I4/mcm Zr2Si(101) on P4/nmm AgLaOS(001), fit 4 by ML-r²SCAN+rVV10 with HSE06 band edges (remark: this method failed a lab check) => Schottky barrier to the conduction band 0.59 eV
amorphous La49Si42Hf9 oxynitride with 38% N by ML-r²SCAN with HSE06's shift (remark: a learned potential made the glass; this method failed a lab check) => estimated Tauc bandgap Eg 3.91 eV